Formula & Space group & System & Theory & Remark & Result \\
\hline
LaSn₂C & R-3m & - & ML-DFT-r2SCAN & - & absorptance averaged over the solar spectrum in the opaque limit 39.8 % \\
BaSrAg₂As₂ & P-3m1 & T = 300 K & ML-r2SCAN+rVV10 & - & 90% thermal conductivity accumulation frequency 105 cm⁻¹ \\
MgTiN₂ & R-3m & - & ML-DFT-HSE06 & - & birefringence 0.649 \\
NaLiBeF₄ & I-4 & - & ML-DFT-r2SCAN & - & average LO phonon energy 58.0 meV \\
Pt₂AgZn₆ & C2/m & - & ML-DFT-r2SCAN & - & reflectivity (650 nm) 68.3 % \\
Ca3Mg2Mn5Si6Ge4O30 & Ama2 & (011) surface, from the bulk band edges & ML-r2SCAN+U & - & CBM depth below vacuum 2.59 eV \\
PdRh₅ & Cmmm & - & ML-DFT-r2SCAN & - & reflectivity (650 nm) 82.5 % \\
Pt₇P₃ & C2/m & - & ML-DFT-r2SCAN & - & Fermi-surface rms average of v_F 4.35 ×10⁵ m/s \\
SrNa₂Te₂ & C2/m & - & ML-r2SCAN and r2SCAN+rVV10 & - & ionic dielectric constant 4.27 \\
K₂CoNi₅Se₂O₁₄ & Ima2 & - & ML-r2SCAN+U & - & maximum integrated spin magnetization within an atomic sphere 2.37 μB \\
C₁₀H₁₀Br₂Cl₄CoN₂ & P-1 & - & ML-r2SCAN+rVV10 shifted to the HSE06 gap & - & long-wavelength limit of the optical refractive index n_∞ 1.76 \\
CaCo₂Si₂ & Fddd & - & ML-DFT-r2SCAN & - & product of resistivity and mean free path 20.2 ×10⁻¹⁶ Ω m² \\
UPtSn & P-3m1 & - & ML-DFT-r2SCAN & - & lowest plasmon excitation energy 14.4 eV \\
AgCaInTe₃ & Cm & - & ML-r2SCAN and r2SCAN+rVV10 & - & birefringence 0.098 \\
P6₃/mmc Mg₃BN₃(10-12) covered by Fm-3m K₂Te(110) & - & - & ML-r2SCAN+rVV10 & - & shortest interatomic distance across the interface 2.67 Å \\
BaRb2F8 & C2/m & - & ML-DFT-r2SCAN & - & bulk modulus of elasticity 29 GPa \\
Zn3Ga & Immm & - & ML-DFT-r2SCAN & - & longitudinal speed of sound 3.74 km s⁻¹ \\
Be₂Al₂Cd₂CuNiTe₈ & I-4 & - & ML-r2SCAN+rVV10 shifted to the HSE06 gap & - & zero-frequency electronic birefringence Δn(0) 0.077 \\
K₃NaMgCl₆ & R-3c & T = 300 K & ML-r2SCAN+U+rVV10 & - & median phonon mean free path for heat conduction 8.8 nm \\
TaAt₂Cl₂ & Immm & - & ML-r2SCAN + spin-orbit coupling & - & linear spin-splitting coefficient for holes 0.0000 eV Å \\
BaMnO₂ & P3₁21 & T = 300 K & ML-DFT-r2SCAN & - & 90% thermal conductivity accumulation frequency 101 cm⁻¹ \\
Ga₃SbAs₂ & I222 & - & ML-r2SCAN+rVV10 & - & ΔE to next CB 0.62 eV \\
SrPb₃Br₈ & R-3m & - & ML-r2SCAN+rVV10 shifted to the HSE06 gap & - & RI at 589 nm 2.17 \\
NdAl₈As₅O₂₆ & Pnma & - & ML-DFT-HSE06 & 4f levels left out & estimated smallest direct gap including spin–orbit coupling (SOC) 5.54 eV \\